Surrogate-model predictions

monoclinic HfO2 (space group P21/c), nearest-neighbour configuration of the Si-on-Hf substitution and the Mn-on-Hf substitution by ML-HSE06 (remark: shallow levels aren't counted) → 0/-1 charge-state transition energy above the VBM 1.84 eV